Task: estimate the ML-r²SCAN+rVV10 result for Pm and Tm on each other's sites in Sc4PmTm3Te8 [R-3m] (charge: 0).
Answer: energy to exchange two nearby atoms -0.12 eV

Task: estimate the ML-DFT (r2SCAN) result for Mg and Zn on each other's sites in SrMgZn [P-62m] (charge: 0).
Answer: energy to exchange two nearby atoms 0.24 eV

Q: What does ML-DFT (r2SCAN) give for Sn and S on each other's sites in Sn2S [P63/mmc] (charge: 0)?
A: The energy to exchange two nearby atoms is 1.10 eV.

Task: estimate the ML-DFT (r2SCAN) result for the (Ir_Se + Se_Ir) defect complex in orthorhombic Ir2Se3 [Pbcn] (charge: 0).
Answer: energy to exchange two nearby atoms 4.44 eV